{"compound": "junction between Ba0.5Sr0.5ZrO3 and NaTa0.5Nb0.5O3, coherently strained to (001)-oriented Ba0.5Ca0.5TiO3", "method": "an ML model of a dielectric-dependent hybrid + SOC", "remark": "this method failed a lab check", "electron barrier from the first layer into the second [eV]": -1.53}
{"compound": "I4/mcm BaTe2(101) on Fd-3m Si(110), fit 3", "method": "ML-r2SCAN+rVV10 with HSE06 band edges", "valence offset (film less substrate) [eV]": 0.08}